Learned estimates of DFT results for real and hypothetical materials (not simulated directly)

* Ba<sub>5</sub>Sb<sub>4</sub> (Cmce), C-for-Sb substitution: ML-DD-RSH-CAM (remark: further charges may be stable) charge-state transition level (0/1-) referenced to the VBM 0.60 eV